## La2TiVS6 [P21/c]
ML-r²SCAN results
hole eff. mass: 3.3 m₀

## GaPO4(01−12) (berlinite type)–Nb(110) interface
ML-r²SCAN+rVV10 with HSE06 band edges results
φ_Bn: 2.28 eV

## Y5BiS4 [No. 139]
ML-r²SCAN results
G: 45.9 GPa

## BaHf0.75Ti0.25O3/SrHf0.25Sn0.75O3 on LaScO3(001)
an ML model of a dielectric-dependent hybrid+SOC results
remark: this method failed a lab check
valence band step from the second layer to the first layer: 0.40 eV

## ZrO2(101) (tetragonal zirconia structure)–Cu(111) interface
ML-r²SCAN+rVV10 results
remark: this method failed a lab check
ideal work of separation (W_sep): 0.92 J/m^2

## Ni3PdSn4 [No. 11], neutral nickel monovacancy, nickel chemical potential at its upper limit
ML-r²SCAN results
defect formation energy: 0.83 eV

## monoclinic BiScO3(010)/rhombohedral InGaZnO4(11-20) interface
ML-r²SCAN+rVV10 results
remark: this method failed a lab check
separation work: 1.52 J/m^2

## Nb2Se3 [No. 71]
ML-r²SCAN+rVV10 results
predicted energy band gap: 0.00 eV

## monolayer ZrS3 on ZrTe2
ML-r²SCAN+rVV10 with HSE06 band edges results
remark: this method failed a lab check
φ_Bn: 0.36 eV

## Au6AlS2 [No. 11]
ML-r²SCAN results
predicted energy band gap: 0.00 eV

## Al0.875Ga0.125N/In0.125Al0.625Ga0.25N heterostructure, coherently strained to (0001)-oriented AlN
ML-HSE06+SOC results
remark: this method failed a lab check
valence band step from the second layer to the first layer: -0.55 eV

## Cu2CdGeSe2S2 [Fmm2], (100) surface, from the bulk band edges
ML-r²SCAN results
valence band maximum below the vacuum level: 5.33 eV

## amorphous Sb31Ge10Te59
an ML model of a learned potential results
density ρ: 5.91 g/cc

## NiCo2Ti3(PO4)6 [No. 146]
ML-HSE results
predicted energy band gap: 3.38 eV

## NdRu2O5 [No. 13], (102)-oriented surface
ML-r²SCAN results
surface energy σ: 1.34 J/m^2

## Mg2Fe20Sb3Ir5 [P4/mmm]
ML-r²SCAN results
formation enthalpy: -0.05 eV atom⁻¹